# Estimates from a network trained on simulations

ML-r²SCAN+rVV10 predicts that amorphous B69Mg20Zr11 oxide (remark: a learned potential made the glass) has an energy of formation of -2.8 eV atom⁻¹. ML-r²SCAN gives the Ca3Hg (001) surface [No. 86] a γ_surf of 0.6 J/m2. ML-RPBE predicts that the (016) surface of Ac2DyP3 [P21/m] has a RPBE E_ad(CO) of -0.5 eV. ML-r²SCAN predicts that ordered Ba1.5Sr0.5Mg1.5Zn0.5P3 [No. 148] has a bulk elastic modulus of 51 GPa. an ML model of a dielectric-dependent hybrid with spin–orbit coupling gives β-Al1.25In0.5Ga0.25O3/β-Ga2O3 on β-AlIn0.25Ga0.75O3(−201) (remark: this method failed a lab check) a valence band offset of the first layer with respect to the second layer of 0.1 eV. ML-HSE06 with spin–orbit coupling predicts that a Mg0.625Hg0.375Te/Hg0.125Zn0.375Cd0.5Te heterostructure, pseudomorphic on CdTe(110) (remark: this method failed a lab check) has a conduction band offset of the second layer with respect to the first layer of -0.1 eV. ML-r²SCAN gives Y8NSe3S3 [No. 166] an estimated energy band gap of 0.0 eV. ML-r²SCAN predicts that Zr4ZnGa [No. 97] has a free-carrier plasma frequency of 3.2 eV. ML-r²SCAN+rVV10 predicts that C9H8ClNO3 [P-1] has an effective mass of holes of 8 m_e. an ML model of the study of a defect (r²SCAN, against HSE06's band edges) predicts that Cu at an interstitial site in Zn2TaN3 [No. 36] (remark: further charges may be stable) has a defect formation energy at mid-gap under the most favorable growth conditions of 2.6 eV. ML-HSE06 predicts that CaZr(SO4)3 [No. 161] has an electronic dielectric constant of 2.4. ML-r²SCAN+rVV10 predicts that amorphous Sn34Ga28Al27In11 oxide (remark: a learned potential made the glass) has a mass per unit volume of 5.5 g cm⁻³.